Calculated results with some random noise added

At the approximate HSE level, the N(O)-N(O) associate in theta-Al₂O₃ shows an E_CBM - E(0/2−) of 2.83 eV. According to approximate HSE, Ti on Si's site next to interstitial C in 4H-SiC (P63mc) has an E_CBM - E(0/−) of 0.59 eV.